Estimated by a model fitted to DFT

crystal	symmetry	system	theory	remark	result
W	Im-3m	As_W + V_W complex, bcc	ML-r2SCAN	-	hopping barrier for long-range diffusion 2.11 eV
Hf0.5Zr0.5O2 in hafnia's polar orthorhombic form, with Hf and Zr in alternate (001) planes	-	nearest-neighbour configuration of Si at a site normally held by Zr and a single Cd atom replacing Zr	ML-HSE06	shallow levels aren't counted	-2/-4 level, VBM-referenced 5.35 eV
silicon	-	nearest-neighbour configuration of Be at an interstitial site and a single As atom replacing Si	ML-predicted HSE06	-	binding energy for all-neutral constituents 0.29 eV
HfO2	-	interstitial I atoms in the +1 charge state, monoclinic	surrogate r2SCAN	-	kinetic barrier to long-range diffusion 1.74 eV
monoclinic ZrO2	P21/c	interstitial Fe atom directly beside Ti occupying one Zr site	ML-estimated HSE06	-	binding energy (positive if they attract) (Ti_Zr(-1) + Fe_i(+1) → Ti_Zr–Fe_i(0)) 0.7 eV
CdTe	F-43m	vacancy-mediated Re diffusion, zinc-blende, on Cd's site, paired with a vacancy of Cd, charge -1	ML-estimated r2SCAN	-	long-range migration barrier 1.67 eV
zinc-blende GaSb	-	mobile interstitial P in charge state +1	estimated HSE06	-	migration energy 0.58 eV
LiTaO3	R3c	interstitial Fe atoms, q = +2, rhombohedral	ML-estimated r2SCAN	-	kinetic barrier to long-range diffusion 1.63 eV
HfSiO4	-	interstitial Cd atoms, q = +2, zircon-type	ML-predicted r2SCAN	-	energy barrier for diffusion (excluding formation) 0.17 eV
AlN	P63mc	mobile interstitial Pt carrying total charge +2, wurtzite	ML-estimated r2SCAN	-	migration barrier 1.6 eV
3C-SiC	-	complex of B on the Si site and a Fe interstitial	surrogate HSE06	-	binding energy for all-neutral constituents 3.1 eV
α-quartz SiO2	P3221	1NN complex of an interstitial H atom with one P atom in place of a host O atom	estimated HSE06	shallow levels aren't counted	position of the +3/+2 level above the VBM 0.18 eV
wurtzite GaN	P63mc	Fe on Ga's site next to interstitial Ga	ML-HSE06	-	binding energy (positive if they attract) (Fe_Ga(0) + Ga_i(+2) → Fe_Ga–Ga_i(+2)) 2.41 eV
2H-WSe2	P63/mmc	Te on the Se site beside a Sc atom occupying a W site	estimated HSE06	-	charge-neutral pair binding energy 0.29 eV
crystalline InGaZnO4, with Ga and Zn ordered in rows	-	nearest-neighbor pair of a K_i interstitial and Al substituting for Ga	surrogate HSE06	-	binding energy (positive if they attract) (Al_Ga(0) + K_i(+1) → Al_Ga–K_i(+1)) 0.07 eV
2H-MoS2	P63/mmc	Ti_Mo-Ti_Mo pair	estimated HSE06	-	complex binding energy with E_F at mid-gap -0.26 eV
SiGe, ordered as zinc blende (the real alloy is random)	-	nearest-neighbor pair of an O_i interstitial and substitutional In on the Si sublattice	ML-predicted HSE06	-	binding energy (positive if they attract) (Fermi level at mid-gap) -0.06 eV
θ-Al2O3	-	Cl_i interstitial paired with a H interstitial	ML-estimated HSE06	-	binding energy with pair and constituents neutral 2.95 eV
zinc-blende GaAs	F-43m	Si on As's site next to interstitial Cu	ML-estimated HSE06	-	binding energy associated with Si_As(-1) + Cu_i(+1) → Si_As–Cu_i(0) 0.55 eV
orthorhombic Si2N2O	-	Sr on Si's site next to a vacancy of O	ML-predicted HSE06	-	binding energy of the neutral pair 4.32 eV
c-BN	-	Ta on the B site neighboring a vanadium interstitial	ML-predicted HSE06	shallow levels aren't counted	(-/0) defect level below the bottom of the conduction band 0.84 eV
cubic Sc2O3	Ia-3	Na on the Sc sublattice directly beside a single Ge atom replacing Sc	ML-HSE06	-	equilibrium binding energy at the conduction band's bottom -0.69 eV
bixbyite Y2O3	-	Ca_Y substitutional defect as a nearest neighbour of a single C atom replacing O	surrogate HSE06	shallow levels aren't counted	energy of the +3/+1 transition above the valence band top 3.04 eV
tetragonal SrTiO3	-	N_O-V_O pair [+3]	ML-predicted r2SCAN	-	diffusion barrier 1.1 eV
hexagonal La2O3	-	Se_int, q = +2	ML-r2SCAN	-	migration barrier 1.28 eV
β-Ga2O3	-	Sn_Ga-Fe_i complex	estimated HSE06	shallow levels aren't counted	ε(+3/+2) referenced to the valence band edge 1.69 eV
diamond	-	Cd_C substitutional defect and one C atom in an interstitial position on neighbouring sites	ML-estimated HSE06	-	binding energy when E_F lies at the valence band's top 5.81 eV
B1 MgO	-	Sn at a site normally held by Mg and one Ga atom in place of a host Mg atom on neighbouring sites	surrogate HSE06	shallow levels aren't counted	energy of the +1/-1 transition above the valence band top 5.56 eV
bixbyite In2O3	Ia-3	S on O's site next to Si on O's site	surrogate HSE06	-	binding energy for E_F pinned at the conduction band's bottom 0.71 eV
tetragonal GeO2	-	substitutional Ga on the Ge site with substitutional Cd on the Ge site as its nearest neighbour	ML-predicted HSE06	shallow levels aren't counted	-2/-3 charge-state transition energy above the VBM 1.84 eV